{"formula": "Mo₃Ca/a-SiO₂", "xc": "ML-r2SCAN meta-GGA", "remark": "a learned potential made the glass", "unrelaxed work of separation [J m⁻²]": 2.26}
{"formula": "largely disordered Be₃Pt/a-HfO₂", "xc": "ML-r2SCAN meta-GGA", "remark": "a learned potential made the glass", "unrelaxed work of separation [J m⁻²]": 3.46}
{"formula": "crystalline VBe/a-HfO₂, interfacial oxygen 2 nm⁻²", "xc": "ML-r2SCAN meta-GGA", "remark": "a learned potential made the glass", "unrelaxed work of separation [J m⁻²]": 3.44}
{"formula": "crystalline Os₃TaN₄/a-HfO₂", "xc": "ML-r2SCAN meta-GGA", "remark": "a learned potential made the glass", "unrelaxed work of separation [J m⁻²]": 1.64}